Estimated by a model fitted to DFT

sillenite Bi₁₂GeO₂₀(110) covered by fcc Al(100) by ML-r2SCAN+rVV10 (remark: this method failed a lab check: work of separation) => work of separation 1.5 J/m²
orthorhombic Pb₃O₄(110) covered by rhombohedral Ba₂PCl(101̄4) by ML-r2SCAN+rVV10 => work of separation 0.8 J/m²
chalcopyrite CuAlTe₂(103) covered by cubic CoGa(110) by ML-r2SCAN+rVV10 (remark: this method failed a lab check: work of separation) => work of separation 1.2 J/m²
monoclinic ScNbO₄(010) covered by fcc Au(111) by ML-r2SCAN+rVV10 (remark: this method failed a lab check: work of separation) => work of separation 0.6 J/m²
Pm-3m PdCu3(110) on R-3m RbYS2(10-14) by ML-r2SCAN+rVV10 (remark: this method failed a lab check: work of separation) => work of separation 1.1 J/m²
cubic K₂SnCl₆(110) covered by orthorhombic Al₂TiO₅(010) by ML-r2SCAN+rVV10 => work of separation 0.6 J/m²
rhombohedral BiI₃(0001) covered by pyrochlore Bi₂Ru₂O₇(111) by ML-r2SCAN+rVV10 (remark: this method failed a lab check: work of separation) => work of separation 0.6 J/m²
monoclinic Ag₂SiS₃(001) covered by AlB2-type YSi₂(101̄0) by ML-r2SCAN+rVV10 (remark: this method failed a lab check: work of separation) => work of separation 0.6 J/m²
I41/amd MoB(001) on Fm-3m TiC(100) by ML-r2SCAN+rVV10 => work of separation 4.4 J/m²
tetragonal Cs₂HgO₂(001) covered by cubic TiC(100) by ML-r2SCAN+rVV10 (remark: this method failed a lab check: work of separation) => work of separation 0.4 J/m²
orthorhombic Cr₃C₂(001) covered by bcc Li(110) by ML-r2SCAN+rVV10 => work of separation 2.1 J/m²
Pnma SrHfO3(010) on I4/mmm Ba3In2O6(001) by ML-r2SCAN+rVV10 => work of separation 2.8 J/m²